Estimates for ideal, clean interfaces

cubic Pt(110) grown on hexagonal AuSn(10-11)
functional: surrogate r²SCAN+rVV10
interfacial work of separation: 3.35 J/m2

hexagonal C(0001) grown on cubic TiRe(111)
functional: surrogate r²SCAN+rVV10
interfacial work of separation: 2.03 J/m2

Pm-3n Mo3Si(100) on Pca21 ZrO2(110)
functional: surrogate r²SCAN+rVV10
remark: this method failed a lab check: work of separation
interfacial work of separation: 2.39 J/m2

tetragonal Pd4Se(001) grown on orthorhombic Ba2ZnBi2(010)
functional: surrogate r²SCAN+rVV10
remark: this method failed a lab check: work of separation
interfacial work of separation: 2.09 J/m2

Pm-3m NiAl(111) on Fm-3m Rh(111)
functional: surrogate r²SCAN+rVV10
interfacial work of separation: 4.36 J/m2

orthorhombic PbZrO3(001) grown on tetragonal AgAlS2(101)
functional: surrogate r²SCAN+rVV10
interfacial work of separation: 1.48 J/m2

cubic CsAu(110) grown on tetragonal LaOF(100)
functional: surrogate r²SCAN+rVV10
interfacial work of separation: 0.88 J/m2

hexagonal Pd2Si(10-10) grown on hexagonal NaO(10-10)
functional: surrogate r²SCAN+rVV10
remark: this method failed a lab check: work of separation
interfacial work of separation: 1.32 J/m2

tetragonal Pt2Si(101) grown on orthorhombic Bi2S3(100)
functional: surrogate r²SCAN+rVV10
remark: this method failed a lab check: work of separation
interfacial work of separation: 0.78 J/m2

P63/mmc Sr(10-10) on Pm-3n Nb3Au(111)
functional: surrogate r²SCAN+rVV10
interfacial work of separation: 2.19 J/m2

orthorhombic PdS2(001) grown on SiO2(001) (I-42d)
functional: surrogate r²SCAN+rVV10
interfacial work of separation: 0.47 J/m2

hexagonal ThNi2(10-10) grown on cubic Nb3Pt(110)
functional: surrogate r²SCAN+rVV10
interfacial work of separation: 5.07 J/m2

P42/n Nb3Si(100) on Fm-3m ScS(100)
functional: surrogate r²SCAN+rVV10
interfacial work of separation: 2.15 J/m2

monoclinic ScNbO4(110) grown on cubic BeSe(110)
functional: surrogate r²SCAN+rVV10
interfacial work of separation: 1.27 J/m2

R-3m LiRhO2(10-14) on C2/c SrGa4O7(100)
functional: surrogate r²SCAN+rVV10
interfacial work of separation: 2.09 J/m2

hexagonal ThNi2(0001) grown on cubic AlP(111)B
functional: surrogate r²SCAN+rVV10
remark: this method failed a lab check: work of separation
interfacial work of separation: 3.54 J/m2

CoAl(110)/MgAl2O4(001)
functional: surrogate r²SCAN+rVV10
remark: this method failed a lab check: a work of adhesion's change between two substrates
interfacial work of separation: 0.74 J/m2

TiO2(110) (P4_2/mnm) grown on tetragonal Ba2HfS4(110)
functional: surrogate r²SCAN+rVV10
interfacial work of separation: 0.97 J/m2

hexagonal Ru7B3(11-20) grown on orthorhombic LiC(101)
functional: surrogate r²SCAN+rVV10
remark: this method failed a lab check: work of separation
interfacial work of separation: 2.06 J/m2

orthorhombic Ni2Ge(001) grown on rhombohedral KNO3(11-20)
functional: surrogate r²SCAN+rVV10
remark: this method failed a lab check: work of separation
interfacial work of separation: 0.81 J/m2

hexagonal Ru(10-10) grown on rhombohedral RbYS2(11-20)
functional: surrogate r²SCAN+rVV10
remark: this method failed a lab check: work of separation
interfacial work of separation: 1.72 J/m2

P63/mmc PdTe(10-10) on Pbam PbZrO3(100)
functional: surrogate r²SCAN+rVV10
remark: this method failed a lab check: work of separation
interfacial work of separation: 0.45 J/m2

hexagonal SrPd5(11-21) grown on hexagonal MgTe(10-10)
functional: surrogate r²SCAN+rVV10
remark: this method failed a lab check: work of separation
interfacial work of separation: 1.48 J/m2

Im-3m Mo(100) on Pnnm RuSb2(101)
functional: surrogate r²SCAN+rVV10
remark: this method failed a lab check: work of separation
interfacial work of separation: 3.33 J/m2

cubic LaMg3(110) grown on cubic Ni(110)
functional: surrogate r²SCAN+rVV10
interfacial work of separation: 3.38 J/m2

P63/mmc TaS2(0001) on R-3m Bi4Se3(0001)
functional: surrogate r²SCAN+rVV10
interfacial work of separation: 0.45 J/m2

tetragonal W2B(211) grown on tetragonal PbClF(001)
functional: surrogate r²SCAN+rVV10
remark: this method failed a lab check: work of separation
interfacial work of separation: 0.94 J/m2

SiO2(001) (P4_12_12) grown on cubic BAs(100)
functional: surrogate r²SCAN+rVV10
interfacial work of separation: 2.29 J/m2

R-3m RbHoS2(0001) on P-3m1 SnSe2(0001)
functional: surrogate r²SCAN+rVV10
interfacial work of separation: 0.34 J/m2

cubic Cu3Au(111) grown on hexagonal Hf3Al3C5(0001)
functional: surrogate r²SCAN+rVV10
interfacial work of separation: 3.15 J/m2

tetragonal Bi2O2Se(103) grown on hexagonal CaIn2P2(10-10)
functional: surrogate r²SCAN+rVV10
interfacial work of separation: 0.69 J/m2

Be(0001)/Li2SiO3(100)
functional: surrogate r²SCAN+rVV10
remark: this method failed a lab check: a work of adhesion's change between two substrates
interfacial work of separation: 0.46 J/m2